Estimated by a model fitted to DFT

## zinc-blende ZnTe, Nᵢ migration, charge state -2
ML-estimated HSE results
migration barrier: 1.22 eV

## zircon-type hafnium orthosilicate, Ruᵢ migration, charge state 0
surrogate r²SCAN results
migration barrier: 0.97 eV

## zinc-blende ZnS, Tiᵢ migration, charge state +2
ML-r²SCAN results
migration barrier: 1.24 eV

## HfO2 (space group Pca21), Se migration by the vacancy mechanism, polar orthorhombic, on O's site, paired with a vacancy of O, charge 0
ML-estimated r²SCAN results
migration barrier: 2.85 eV

## Ga2O3 (space group C2/m), Zn migration by the vacancy mechanism, β-phase, on Ga's site, paired with a vacancy of Ga, charge -3
ML-r²SCAN results
migration barrier: 2.17 eV

## ordered zinc-blende InGaAs₂, Wᵢ migration, charge state +1
ML-estimated HSE results
migration barrier: 0.9 eV

## α-quartz silicon dioxide, Fᵢ migration, charge state +1
ML-r²SCAN results
migration barrier: 1.09 eV

## diamond-cubic silicon, Pdᵢ migration, charge state +1
ML-estimated r²SCAN results
migration barrier: 0.24 eV

## rutile titania, Geᵢ migration, charge state +2
estimated r²SCAN results
migration barrier: 0.91 eV

## zinc-blende cadmium telluride, V_Te-mediated F_Te diffusion, charge state -1
surrogate HSE results
migration barrier: 1.83 eV

## 3C-silicon carbide, Moᵢ migration, charge state +4
ML-HSE results
migration barrier: 3.15 eV

## cuprite copper(I) oxide, Inᵢ migration, charge state +3
estimated r²SCAN results
migration barrier: 0.56 eV

## bulk 2H-tungsten diselenide, Ruᵢ migration, charge state +2
ML-estimated r²SCAN results
migration barrier: 1.48 eV

## rutile stannic oxide, Taᵢ migration, charge state +1
estimated r²SCAN results
migration barrier: 1.23 eV

## bixbyite yttria, Luᵢ migration, charge state +3
surrogate HSE results
migration barrier: 1.9 eV

## garnet Y₃Al₅O₁₂, Pdᵢ migration, charge state 0
ML-predicted HSE results
migration barrier: 0.57 eV